MoBO3 (C2/c), (10-1) surface, from the bulk band edges | ML-r²SCAN | ionization energy: 5.70 eV
Zr (P6_3/mmc, no. 194), dilute-limit Ru incorporation | ML-r²SCAN | solution energy referenced to the solute's elemental chemical potential: 0.43 eV
amorphous Se0.49S0.26As0.14Ga0.11 | ML-r2SCAN+D3 (remark: a learned potential made the glass) | ΔEf: -0.13 eV/atom
amorphous silicon magnesium boron oxynitride (Si0.68Mg0.24B0.08O0.639N0.721) | ML-r²SCAN (remark: a learned potential made the glass) | low-frequency dielectric constant: 7.8
junction between LaAl0.75Y0.25O3 and AgNbO3, strained to Y0.5Bi0.5ScO3 (001) | an ML model of a dielectric-dependent hybrid with spin–orbit coupling (remark: this method failed a lab check) | VBO (first layer − the second layer): -0.85 eV
Co2Te6V (C2/m, no. 12) | ML-r2SCAN+rVV10 | estimated band gap: 0.00 eV
Cs5InPb8 (R-3m, no. 166), (10-11) face, from the bulk band edges | ML-HSE06 | ionization energy: 2.43 eV
InN (10-10)/Pr2O2Te (101) junction, fit 2 | ML-r2SCAN+rVV10 with HSE06 band edges (remark: 4f levels left out) | VBO (film − the substrate): -0.81 eV
junction between Al0.1875Ga0.8125As and In0.1875Al0.0625Ga0.75As, strained to GaSb (001) | ML-HSE06 with spin–orbit coupling (remark: this method failed a lab check) | VBO (first layer − the second layer): -0.01 eV
CaSr5Te6 (C2/m, no. 12) | ML-HSE06 | optical permittivity ε_opt: 5.39
ordered La7Si0.5Ge0.5S5 (P2/m, no. 10) | ML-r²SCAN | estimated band gap: 0.00 eV
Al with O in solid solution (750 K) | ML-r²SCAN | grain-boundary segregation free energy ΔG_seg: -0.30 eV
HgBe3Se4 (I-42m), Be vacancy, in the growth that favours it most | ML-r2SCAN+rVV10 with HSE06 band edges (remark: further charges may be stable) | defect formation energy at mid-gap: 0.41 eV
Bi2Ir2O7 (100) on a RbCl (110) substrate | ML-r2SCAN+rVV10 (remark: this method failed a lab check) | work of separation: 0.59 J m-2
RuB2 (110) on a HgCdTe2 (100) [zincblende (110)] substrate | ML-r2SCAN+rVV10 (remark: this method failed a lab check) | work of separation: 1.24 J m-2
Ba2FeN4W (Cm, no. 8), (1 1 -3) face | ML-r²SCAN | specific surface energy: 0.83 J m-2
MgNi6Rh12 (P2_1/m, no. 11), (4 0 1) face | ML-r²SCAN | H adsorption energy (r2SCAN): -0.71 eV
Ca3NSb (P6_3/mmc, no. 194), temperature: 300 | ML-r2SCAN+rVV10 | isotopically pure average lattice thermal conductivity at room temperature (r2SCAN, BTE): 4.9 W/m·K
Bi4Hf3Pd4 (I-42m, no. 121) | ML-r²SCAN | conduction-band effective mass: 0.255 m_e
Ge7P8 (P6/mmm, no. 191) | ML-PBEsol | bulk modulus B: 32.8 GPa
amorphous Sr0.7Ti0.3O1.11N0.12 on monolayer MoTe2 | ML-r2SCAN with hybrid band edges (remark: a learned potential made the glass; this method failed a lab check) | conduction-band offset ΔEc (barrier for electrons): 2.75 eV
stack with a mixed oxide of aluminum (50%) and tantalum (50%) between amorphous SiO2 and amorphous HfO2 at a coverage of 10.9×10¹⁴ cations/cm² | ML-r²SCAN (remark: a learned potential made the glass; this method failed a lab check; the HfO2 is largely crystalline) | ΔVth: 0.065 V
AuCaS3Sc (I4/m, no. 87) | ML-HSE06 | estimated band gap: 1.64 eV
Cu2Ir7 (P-31m, no. 162), (10-12) face | ML-r²SCAN | electron work function: 5.31 eV
Ba3SnTe4 (C2/m, no. 12), V_Sn⁰, Sn-rich | ML-r2SCAN+rVV10 | defect formation energy: 2.06 eV
HLa5Si3 (P6_3/mcm, no. 193) | ML-r2SCAN, from the Fermi surface | average plasma frequency: 1.61 eV
IrO2 (101)/Os (0001) interface | ML-r2SCAN+rVV10 (remark: this method failed a lab check) | work of separation: 3.30 J m-2
MoO18Rb6W4 (P-1, no. 2), Rb diffusion via vacancies, ion charge: 2, path: the easiest | ML-r2SCAN on a learned potential's paths | Em: 0.67 eV
stack with a mixed oxide of lithium (50%) and zirconium (50%) between amorphous SiO2 and amorphous HfO2 | ML-r²SCAN (remark: a learned potential made the glass; this method failed a lab check; the HfO2 is largely crystalline) | ΔVth: -0.561 V
KNb3O6(TeO3)2 (Pbcm) | ML-r²SCAN | hole mass: 5.1 m_e
Ca4NiHf3O12 (P-1) | ML-r²SCAN | conduction-band effective mass: 1.19 m_e
Si2V (Fddd, no. 70), (3 1 1) face | ML-r2SCAN+rVV10 | specific surface energy: 2.29 J m-2